Estimates, from a fitted model

Columns: ML-estimated ΔH_f [eV atom⁻¹]; ML-estimated shear modulus G [GPa]
Cu₀.₈₇₄Ag₀.₀₄₆Co₂.₀₇S₄, -0.50 41.2
Eu₇Ru₆, -0.11 26.6
Ba(SO3)2 (Pa-3), -2.07 10.3
CsBaCl₃ (Pm3̄m), -2.69 10.5
TlAu₃C₂, 0.53 28.1
LaPd2, -0.85 35.0
NdSi₂Cl₁₁, -1.76 6.4
RhAsS, -0.73 91
TbV₂Zn₁₀ (I4/mmm), -0.19 56
KMgCl₃ (potassium magnesium chloride), -2.29 15.5
Fe3O7Pr2 (P63/mmc), -2.59 61
Tl₃TbCl₆, -1.68 8.2
Bi₂Pd₃, -0.31 23.4
LiYb₀.₉₂Er₀.₀₈F₄, -3.95 39.8
Sr5S3N4O21, -1.77 18.5
Se₀.₅₂In₁.₄₈, -0.29 15.9